crystal	space group	method	B0 [GPa]
CsSi6As6	C2/m	ML-r2SCAN	23.5